Estimated by a model fitted to DFT

Crystal  Theory  Remark  Work of separation W$_{sep}$ [J m-2]
KPrTe$_2$ (10$\bar{1}$4) on SrCaGe (100)  ML-estimated r2SCAN+rVV10  -  0.69
ScGe$_2$ (010) on Ba$_2$CaWO$_6$ (001)  ML-estimated r2SCAN+rVV10  this method failed a lab check: work of separation  1.54